1. Ge–Si–Se glass (53 at.% Ge, 16 at.% Si and 31 at.% Se): ML-r2SCAN+rVV10 (remark: a learned potential made the glass) Young modulus 56 GPa
2. Si₀.₀₇₂B₀.₇₃₅N₀.₁₉₃:H glass (17 at.% H, mass density 2.345 g cm⁻³): ML-r2SCAN+rVV10 (remark: a learned potential made the glass) Young modulus 261 GPa
3. Zr–Ti–N glass (60 at.% Zr, 31 at.% Ti and 9 at.% N): ML-r2SCAN meta-GGA (remark: a learned potential made the glass; the modulus is about 15% above a fully relaxed glass's) Young modulus 85 GPa
4. Fe–Co–Ga glass (60 at.% Fe, 27 at.% Co and 13 at.% Ga): ML-r2SCAN meta-GGA (remark: a learned potential made the glass; the modulus is about 15% above a fully relaxed glass's) Young modulus 143 GPa